| Formula | Space group | System | Theory | Remark | Result |
|---|---|---|---|---|---|
| hexagonal HgMoN2 | P6_3mc | Mo/Hg site exchange, charge: 0 | ML-r2SCAN | - | energy to exchange two nearby atoms 6.42 eV |
| amorphous Zn48In24Ge18Sn10 oxide | - | - | ML-r2SCAN+rVV10 | a learned potential made the glass | density 5.86 g/cm³ |
| Mg4Cl7F | C2221 | (110) surface | ML-r2SCAN+rVV10 | - | ionization potential 7.94 eV |
| Pt2SbI2 homobilayer | - | - | ML-r2SCAN+rVV10 | this method failed a lab check | work of separation 0.343 J/m² |
| hexagonal Ba9Zr2ZnFe6O27 | P-62m | - | ML-r2SCAN+U | - | estimated band gap 0.00 eV |
| VRh3 on Cd2SeTe(001) | - | - | ML-r2SCAN | - | interface energy 0.91 J/m² |
| monoclinic Ca5Sn2N6 | C2/m | Ca/Sn site exchange, charge: 0 | ML-r2SCAN | - | energy to exchange two nearby atoms 2.16 eV |
| PbTiO3/LaSc0.75In0.25O3 heterojunction on LaScO3(001) | - | - | an ML model of a dielectric-dependent hybrid with spin–orbit coupling | this method failed a lab check | electron barrier from the first layer into the second 3.05 eV |
| P-3m1 Ag2F(01-11) on Fm-3m MgO(100) | - | - | ML-r2SCAN+rVV10 with HSE06 band edges | this method failed a lab check | electron barrier 4.32 eV |
| monoclinic Bi6HfO8(PO4)2 | C2 | substitutional Pb on the Bi site | ML-r2SCAN with HSE06 band edges | further charges may be stable | transition level above valence band (0/-1) 0.97 eV |
| amorphous Si66La26P8 oxynitride with 55% N | - | - | ML-r2SCAN | a learned potential made the glass | static dielectric constant 12.5 |
| monoclinic MnPdAuZn | C2/m | - | ML-r2SCAN | - | energy of formation -0.40 eV per atom |
| crystalline Bi3Nb/ZrO2, with 7 interfacial O atoms per nm² | - | - | ML-r2SCAN | a learned potential made the glass; this method failed a lab check | effective work function 4.60 eV |
| orthorhombic KRbH3CCl7 | Cmc2_1 | - | ML-r2SCAN+rVV10 | - | mean electron mass 2.12 electron masses |
| BaSnO3(100) (Pm-3m) with a CaCd2Sb2(0001) (P-3m1) overlayer | - | - | ML-r2SCAN+rVV10 with HSE06 band edges | - | valence offset (film less substrate) 3.00 eV |
| YRu2RhB | P4/mmm | - | ML-r2SCAN | - | energy of formation -0.50 eV per atom |
| hexagonal lanthanum | P6_3/mmc | dilute As impurity | ML-r2SCAN | - | heat of solution from its element -2.36 eV |
| rhombohedral Sc6ReO12 | R-3 | - | ML-r2SCAN | - | static permittivity 28.5 |
| Si(001) contacted by NiP, with Sr segregated at the interface | - | - | ML-r2SCAN with HSE06 band edges | this method failed a lab check | electron barrier 0.30 eV |
| monoclinic Ca2MoTeO8 | P2 | - | ML-r2SCAN | - | electronic permittivity by r2SCAN 3.74 |
| tetragonal K2PaNbO6 | P4mm | (201) facet | ML-r2SCAN | - | surface energy 0.92 J/m² |
| rhombohedral Mg2MnMoO6 | R3 | - | ML-r2SCAN+U | - | bulk modulus 151 GPa |
| tetragonal Ba28Ca9MgAl | I4 | - | ML-r2SCAN+rVV10 | - | energy of formation 0.01 eV per atom |
| tetragonal LiBeVO4 | P4/mbm | - | ML-r2SCAN | without LO-TO splitting | top optical phonon 1020 cm⁻¹ |
| tetragonal GeAl2 | I4_1/amd | (001) facet | ML-r2SCAN | - | work function 4.42 eV |
| orthorhombic CoBiSb2 | Immm | - | ML-r2SCAN+rVV10 | - | bulk modulus 83 GPa |
| monoclinic CaSbF5 | C2/c | (51-1) facet | ML-r2SCAN | - | surface energy 0.30 J/m² |
| amorphous Pb59Ta41 oxide | - | - | ML-r2SCAN with HSE06's shift | a learned potential made the glass; this method failed a lab check | estimated Tauc gap 3.63 eV |
| LaAl0.75Sc0.25O3/KTa0.5Nb0.5O3 on LaAl0.75In0.25O3(001) | - | - | an ML model of a dielectric-dependent hybrid with spin–orbit coupling | this method failed a lab check | hole barrier from the first layer into the second 0.07 eV |
| diamond(001) contacted by YRh | - | - | ML-r2SCAN with HSE06 band edges | this method failed a lab check | electron barrier 4.45 eV |
| a-Ge0.31Se0.13S0.56 | - | - | ML-r2SCAN+rVV10 | a learned potential made the glass | Young's modulus 14.0 GPa |
| monoclinic Y2MgHfS6 | P2_1/c | antisite Mg on the S sublattice | ML-HSE06 | further charges may be stable | transition level above valence band (+1/0) 2.64 eV |